{"formula": "NbNiPd₂(001) surface", "sg": "I4/mmm", "xc": "ML-r2SCAN", "WF [eV]": 4.51}
{"formula": "Ba4AsNS", "sg": "Cmcm", "case": "at 300 K", "xc": "ML-r²SCAN+rVV10", "isotope-pure lattice thermal conductivity (LTC) [W/(m K)]": 0.95}
{"formula": "AuCdCu₂V₄(010) surface", "sg": "Cmcm", "xc": "ML-r2SCAN", "surface energy per unit area [J m⁻²]": 0.99}
{"formula": "Mg3Pd3Ga", "sg": "R-3m", "xc": "ML-r2SCAN", "plasma frequency ωp [eV]": 5.65}